Task: estimate the ML-r²SCAN result for ZnTi2Mo7S18 (Cm).
Answer: net magnetization 0.001 Bohr magnetons per atom

Q: What does ML-r²SCAN give for Cs₂BaPbO₄ (I4mm, No. 107)?
A: The net magnetization is 0.000 Bohr magnetons per atom.

Task: estimate the ML-r2SCAN+U result for BaMnSiO₅ (Cmce, No. 64).
Answer: net magnetization 0.000 Bohr magnetons per atom

Q: What does ML-r2SCAN+U give for SrLaTaVO6 (Pc)?
A: The net magnetization is 0.000 Bohr magnetons per atom.

Q: What does ML-r2SCAN+rVV10 give for Sr₇CaMg₂Zn₁₄Bi₁₆ (P-3m1, No. 164)?
A: The net magnetization is 0.000 Bohr magnetons per atom.

Task: estimate the ML-r²SCAN result for FeZrNbO6 (P42nm).
Answer: net magnetization 0.000 Bohr magnetons per atom

Q: What does ML-r2SCAN+U give for HgZn8Fe3(AsO4)8 (P-1)?
A: The net magnetization is 0.067 Bohr magnetons per atom.

Q: What does ML-r²SCAN give for CoVSi2 (P-3m1)?
A: The net magnetization is 0.001 Bohr magnetons per atom.

Task: estimate the ML-r2SCAN+U result for Ca8MgCdFe6Si16O48 (C2).
Answer: net magnetization 0.067 Bohr magnetons per atom

Q: What does ML-r²SCAN give for K₂CuNbS₄ (Fddd, No. 70)?
A: The net magnetization is 0.000 Bohr magnetons per atom.

Q: What does ML-r2SCAN+U give for LaVSiSe2O8 (P-1)?
A: The net magnetization is 0.001 Bohr magnetons per atom.

Task: estimate the ML-r2SCAN+rVV10 result for Na₂HgCd₂Te₄ (Ibam, No. 72).
Answer: net magnetization 0.000 Bohr magnetons per atom

Task: estimate the ML-r2SCAN+U result for Ru2VO6 (Pc).
Answer: net magnetization 0.001 Bohr magnetons per atom

Task: estimate the ML-r²SCAN result for Mg₄BeNi₄GePt₆ (C2, No. 5).
Answer: net magnetization 0.023 Bohr magnetons per atom

Q: What does ML-r2SCAN+U give for BaCdO2 (P3121)?
A: The net magnetization is 0.000 Bohr magnetons per atom.

Q: What does ML-r²SCAN give for Sr₂CrMn₃ (C2, No. 5)?
A: The net magnetization is 0.001 Bohr magnetons per atom.

Task: estimate the ML-r²SCAN result for ZrScCl (R3m).
Answer: net magnetization 0.001 Bohr magnetons per atom

Q: What does ML-r2SCAN+rVV10 give for Rb₃Sc₂PuS₆ (C2/m, No. 12)?
A: The net magnetization is 0.360 Bohr magnetons per atom.

Task: estimate the ML-r2SCAN+rVV10 result for In₅As₄N (R-3m, No. 166).
Answer: net magnetization 0.000 Bohr magnetons per atom

Q: What does ML-r²SCAN give for GaMo3N5 (Pmm2)?
A: The net magnetization is 0.000 Bohr magnetons per atom.

Q: What does ML-r²SCAN give for Mg₂Ti₅Hf₂N₁₀ (R-3m, No. 166)?
A: The net magnetization is 0.000 Bohr magnetons per atom.

Task: estimate the ML-r²SCAN result for Sr₃Ta₉N₄O₈ (Cm, No. 8).
Answer: net magnetization 0.000 Bohr magnetons per atom

Task: estimate the ML-r2SCANh result for Ag₈Sr₁₆InAl₇S₃₂ (P1, No. 1).
Answer: net magnetization 0.000 Bohr magnetons per atom

Q: What does ML-r2SCAN+rVV10 give for PrB2O4Br (P21) (remark: 4f moments left out)?
A: The net magnetization is 0.000 Bohr magnetons per atom.